Estimated by a model fitted to DFT

Compound	Space group	Case	Theory	Remark	Result
β-Ga2O3	-	interstitial Ni paired with a single O interstitial at nearest-neighbour distance	ML-predicted HSE06	shallow levels aren't counted	transition level above valence band (-1/-2) 4.06 eV
crystalline InGaZnO4, with Ga and Zn ordered in rows	-	Hf on Zn's site next to a vacancy of In	ML-predicted HSE06	shallow levels aren't counted	transition level above valence band (+2/0) 0.66 eV
rutile SnO2	-	In substituting for Sn with Cl substituting for O as its nearest neighbour	ML-HSE06	-	binding energy (positive if they attract) (between neutral defects) 3.11 eV
wurtzite zinc(II) oxide	P6$_{3}$mc	interstitial vanadium atom adjacent to a substitutional F impurity at the O site	ML-predicted HSE06	shallow levels aren't counted	(4+/3+) CTL below the CBM 1.75 eV
monoclinic HfO2	P21/c	extra, interstitial Cu atom next to a Na atom at an interstitial site	estimated HSE06	-	equilibrium binding energy at the conduction band's bottom 0.33 eV
C-type Y2O3	-	substitutional Lu on the Y sublattice paired with a V_Y vacancy	ML-HSE06	-	charge-neutral pair binding energy 0.21 eV
diamond	-	one N atom in place of a host C atom directly beside Se at a site normally held by C	surrogate HSE06	shallow levels aren't counted	position of the 0/-1 level above the VBM 4.44 eV
4H-SiC	No. 186	defect pair of a substitutional Ge impurity at the C site and a substitutional vanadium impurity at the Si site	ML-estimated HSE	-	association energy for Ge_C⁺ + vanadium_Si⁺ -> (Ge_C–vanadium_Si)²⁺ (energy cost of separating the pair) 0.58 eV
bixbyite In2O3	Ia-3	As on O's site next to Ga on In's site	surrogate HSE06	shallow levels aren't counted	position of the +3/+1 level above the VBM 1.75 eV
wurtzite GaN	P63mc	N_i defect next to substitutional Te on the N site	ML-estimated HSE06	-	binding energy with the Fermi level at the valence band's top -0.82 eV
diamond cubic Si	Fd-3m	Se on Si's site next to interstitial Fe	ML-predicted HSE06	-	binding energy (positive if they attract) (between neutral defects) 0.57 eV
α-quartz SiO2	-	first-neighbour pair formed by Na at a site normally held by Si and P at a site normally held by Si	ML-HSE06	shallow levels aren't counted	0/-1 level relative to the VBM 2.58 eV
ZrO2	P21/c	C migration by the vacancy mechanism, monoclinic, on Zr's site, paired with a vacancy of Zr, charge -4	estimated r2SCAN	-	hopping barrier for long-range diffusion 3.92 eV
α-Al2O3	-	interstitial beryllium paired with an extra, interstitial copper atom	ML-predicted HSE06	shallow levels aren't counted	+3/+1 level, VBM-referenced 5.21 eV
HfZrO4	Pc	complex of substitutional Ba on the Hf sublattice and substitutional F on the O sublattice, an ordered alloy	estimated HSE06	shallow levels aren't counted	+1/-1 level relative to the VBM 1.4 eV
bulk hexagonal BN	-	Ga on the B site next to Si on the N site	ML-estimated HSE06	-	binding energy with pair and constituents neutral 0.98 eV
Ge-I	-	Bi on Ge's site next to interstitial Cr	surrogate HSE06	-	binding energy, neutral complex from neutral partners 0.21 eV
alpha-SnO	-	single N atom replacing O adjacent to the Sc-on-Sn substitution	estimated HSE06	-	binding energy (positive if they attract) (Fermi level at the conduction band's bottom) -0.25 eV
InP	-	interstitial Ge, q = +1, zinc-blende	estimated r2SCAN	-	migration enthalpy 0.93 eV
rutile TiO2	P42/mnm	Lu atom occupying a Ti site beside F in place of one O atom	surrogate HSE06	-	neutral-state association energy 2.85 eV
wurtzite AlN	-	B occupying one Al site with Fe at a site normally held by Al as its nearest neighbour	ML-estimated HSE06	shallow levels aren't counted	thermodynamic 0/-1 level above the valence band 3.3 eV
wurtzite BeO	P63mc	nearest-neighbour pair of a vacancy left by a missing O atom and Sr on the Be sublattice	estimated HSE06	shallow levels aren't counted	ε(+1/0) referenced to the valence band edge 4.63 eV